A fitted model's guesses for materials that may not exist.

Y3ScAl3Zn2 in R-3m | ML-DFT (r2SCAN) | R at λ = 650 nm: 55.0 %
Ti₆BaO₁₂ in R3̄, rhombohedral | ML-DFT (r2SCAN) | energy of cohesion: 6.73 eV/atom
CoW2Mo3 in Cmmm | ML-DFT (r2SCAN) | Pugh's ductility index (B/G): 2.12
Lu₂BaTl₇B₁₅O₃₀ in R32, rhombohedral | ML-DFT (r2SCAN) | cell volume per atom: 15.3 Å³ per atom